* Sc (Fm-3m), (111) surface: ML-RPBE RPBE ΔE_ads(*H) -1.01 eV
* AgErGe (No. 186), (101̄2) facet: ML-RPBE RPBE ΔE_ads(*H) -0.61 eV
* Dy₂Mg₅AgB₆Os (No. 156), (112̄0) facet: ML-RPBE RPBE ΔE_ads(*H) -0.75 eV
* Pb₂Cu₅O₆ (No. 162), (101̄0) facet: ML-RPBE RPBE ΔE_ads(*N) 2.13 eV
* VFe₂BiO₆ (No. 2), (010) facet: ML-RPBE RPBE ΔE_ads(*H) -0.19 eV
* Zn₃BeSr₂P₄ (No. 11), (001) facet: ML-RPBE RPBE ΔE_ads(*C) 4.03 eV
* Rh₄ZrHf₃ (No. 166), (101̄1) facet: an ML model of the study of adsorption in HSE06 (starting from r2SCAN's structures) S adsorption energy (HSE06) -2.94 eV
* Pd₂O₅ (No. 15), (201̄) facet: an ML model of the study of adsorption in HSE06+D4 (starting from r2SCAN+rVV10's structures) S adsorption energy (HSE06+D4) -0.35 eV